ML-r²SCAN+rVV10 predicts that amorphous 62.1ZnO·13Ga2O3·24.9SnO2 (remark: a learned potential made the glass) has a density of 5.8 g/cm³.